Output of a DFT surrogate for known or invented materials (not simulated directly).

We ran ML-r2SCAN+U on AgCo₂F₆ (P1̄) and found that its predicted E_gap is 0.11 eV.